To the reader: each result here is what a machine-learned model estimates the named functional would give, not a calculation or measurement. Some random noise has been added.

With surrogate HSE06, the interstitial-to-cluster binding energy for the complex formed when one F atom in an interstitial position joins the vacancy-dopant cluster SbV in diamond cubic Si (Fd-3m) (remark: all defects neutral) is 2.35 eV.
The association energy (neutral defects, positive if bound) for the (La_{Ge} + Mn_{i}) complex in zincblende Si0.5Ge0.5 (F-43m, compositionally ordered alloy), according to surrogate HSE06, is 2.0 eV.
The surrogate HSE06 data give the pairing energy (neutral pair from neutral constituents, energy cost of separating the pair) for the (Ta_Ge + Zn_Ge) complex in zinc-blende Si0.5Ge0.5 (F-43m, No. 216, an ordered alloy) as 1.3 eV.
The surrogate HSE06 result for the binding energy (positive if they attract) (between neutral defects) of a complex of Li at an interstitial site and O at an interstitial site in zinc blende SiGe (long-range-ordered alloy) is about 0.9 eV.
If surrogate HSE06 is used for the defect in diamond cubic Si (Fd-3m) made by adding vanadium at an interstitial site to a vacancy with four Ge on neighbouring lattice sites (remark: all defects neutral), the resulting interstitial-to-cluster binding energy is about 3.0 eV.
In surrogate HSE06, the attachment energy (one extra neutral interstitial joining a neutral cluster, positive if bound) associated with an interstitial S atom bound to a vacant site bordered by two Se in substitutional positions in diamond-cubic Ge (Fd-3m) is 2.7 eV.
The predicted binding energy Eb (neutral pair from neutral constituents, positive = bound) for Sb on the Si site next to a Co interstitial defect in zinc-blende Si0.5Ge0.5 (an ordered alloy), using surrogate HSE06, is about 0.4 eV.
For reference, the surrogate HSE06 pairing energy (positive = bound) for neutral defects for Zn at an interstitial site neighboring Ag at an interstitial site in diamond cubic silicon is 0.6 eV.
Checked the surrogate HSE06 stepwise interstitial binding energy for interstitial Na attached to the vacancy-centred BeV cluster in diamond-cubic Ge (Fd-3m) (remark: all defects neutral) and got 2.4 eV.
Property: vacancy-dopant cluster binding energy (amount by which the neutral cluster lies below all its isolated neutral parts); system: a cluster of three Sn and one As substituted next to a vacancy in diamond cubic Si (Fd-3m); surrogate HSE06 value: 4.2 eV.
